Machine-learning estimates, not calculations

Crystal & Space group & System & Theory & Result \\
\hline
w-AlN & - & nearest-neighbour pair of As occupying one N site and Sn at a site normally held by Al & ML-HSE06 & binding energy (Fermi level at the valence band's top) -1.23 eV \\
2H-WS2 & - & one Be atom in place of a host W atom with Re substituting for W as its nearest neighbour & ML-HSE06 & binding energy for Be_W(-1) + Re_W(+1) → Be_W–Re_W(0) 0.65 eV \\
C & Fd-3m & complex of substitutional phosphorus on the carbon sublattice and zinc at a carbon site & surrogate HSE06 & binding energy (positive if they attract) (Fermi level at mid-gap) 1.54 eV \\
InGaZnO4 & P2/m & vacancy on the O sublattice directly beside a single Ag atom replacing In, an ordered alloy & surrogate HSE06 & charge-conserving binding energy for Ag_In(-2) + v_O(+2) → Ag_In–v_O(0) 1.95 eV \\
ZB gallium arsenide & - & pair made of W replacing Ga and a vanadium interstitial & ML-HSE06 & binding energy of the complex (> 0 is attractive) for Fermi energy at the conduction band edge 1.03 eV \\
baddeleyite-type HfO2 & - & nearest-neighbor pair of a Ni_i interstitial and interstitial N & ML-estimated HSE06 & energy released by the reaction N_i(-3) + Ni_i(0) → N_i–Ni_i(-3) 0.75 eV \\
zinc-blende ZnS & - & Cl on S's site next to Hf on Zn's site & ML-predicted HSE06 & charge-neutral pair binding energy 0.44 eV \\
2H-WSe2 & - & Cd at a site normally held by W in the first coordination shell of N on the Se sublattice & ML-estimated HSE06 & binding energy with pair and constituents neutral 0.37 eV \\
fluorite CeO2 & - & Ti at a site normally held by Ce as a nearest neighbour of the Ag_Ce substitutional defect & ML-predicted HSE06 & binding energy for Ag_Ce(-3) + Ti_Ce(0) → Ag_Ce–Ti_Ce(-3) 0.51 eV \\
α-Al2O3 & - & sodium substituting for aluminum paired with an oxygen atom at an interstitial site & surrogate HSE06 & association energy for Na_Al(-1) + O_i(+1) → Na_Al–O_i(0) 2.01 eV \\
monoclinic Ga2O3 & - & nearest-neighbour configuration of Ag at a site normally held by Ga and one Ge atom in place of a host Ga atom & estimated HSE06 & energy gain upon Ag_Ga(-2) + Ge_Ga(+1) → Ag_Ga–Ge_Ga(-1) 0.93 eV \\
wurtzite GaN & - & complex of Mn substituting for Ga and S replacing a N atom & surrogate HSE06 & binding energy (positive if they attract) (Mn_Ga(-1) + S_N(+1) → Mn_Ga–S_N(0)) 0.85 eV \\
4H-SiC & - & Mg on C's site next to interstitial Li & ML-estimated HSE06 & association energy for Mg_C(-1) + Li_i(+1) → Mg_C–Li_i(0) 1.46 eV \\
rutile SnO2 & - & As on Sn's site next to Zn on Sn's site & ML-estimated HSE06 & reaction energy gain for As_Sn(+1) + Zn_Sn(+1) → As_Sn–Zn_Sn(+2) 0.14 eV \\
monoclinic ZrO2 & - & substitutional P on the Zr site and Y on the Zr sublattice on neighbouring sites & surrogate HSE06 & fixed-charge binding energy for P_Zr(-3) + Y_Zr(-1) → P_Zr–Y_Zr(-4) -0.26 eV \\
α-quartz SiO2 & - & Ba on Si's site next to P on Si's site & surrogate HSE06 & binding energy (positive if they attract) (Ba_Si(-2) + P_Si(+1) → Ba_Si–P_Si(-1)) 2.61 eV \\
rutile TiO2 & - & interstitial Fe atom next to Ti substituting for O & estimated HSE06 & pair binding energy at total charge 0 0.8 eV \\
diamond cubic Si & Fd-3m & Se on the Si site paired with a Cu interstitial & ML-estimated HSE06 & binding energy at E_F = mid-gap 0.31 eV \\
β-Si3N4 & - & nearest-neighbor pair of an extra, interstitial C atom and Sr replacing a Si atom & estimated HSE06 & binding energy of the pair in charge state -1 2.35 eV \\
bixbyite Sc2O3 & - & Y on the Sc site paired with a Sc vacancy & ML-predicted HSE06 & fixed-charge binding energy for Y_Sc(0) + v_Sc(-3) → Y_Sc–v_Sc(-3) 0.19 eV \\
h-BN & P63/mmc & complex of Se at a N site and Y on the B site & estimated HSE06 & binding energy evaluated at mid-gap 0.53 eV \\
cubic In2O3 & - & complex of Be on the In site and a Cl atom occupying an O site & ML-HSE06 & equilibrium binding energy at the conduction band's bottom 1.37 eV \\
rock-salt MgO & - & vacancy of O next to interstitial Cr & estimated HSE06 & E_B (neutral) 1.2 eV \\
litharge-type SnO & - & N_O substitution paired with interstitial F & estimated HSE06 & binding energy (positive if they attract) (between neutral defects) 0.94 eV \\
α-BeO & - & C on Be's site next to interstitial H & ML-estimated HSE06 & fixed-charge binding energy (q = -3) 2 eV \\
wurtzite ZnO & - & 1NN complex of the C_O substitutional defect with a single Ga atom replacing Zn & estimated HSE06 & complex binding energy with E_F at the conduction band's bottom 1 eV \\
2H-MoS2 & - & oxygen atom at an interstitial site beside calcium replacing a molybdenum atom & ML-estimated HSE06 & binding energy (positive if they attract) (between neutral defects) 0.83 eV \\
Hf0.5Zr0.5O2 in hafnia's polar orthorhombic form, with Hf and Zr in alternate (001) planes & - & 1NN complex of the Na_i defect with the Zn-on-Hf substitution & ML-predicted HSE06 & binding energy, neutral complex from neutral partners 5.2 eV \\
zinc-blende InP & F-43m & S on the P sublattice next to Y at a site normally held by In & estimated HSE06 & complex binding energy, S_P(+1) + Y_In(0) → S_P–Y_In(+1) 0.15 eV \\
bixbyite Y2O3 & - & Ga_Y-Be_i complex & ML-estimated HSE06 & binding energy (positive if they attract) (Ga_Y(0) + Be_i(+2) → Ga_Y–Be_i(+2)) 0.78 eV \\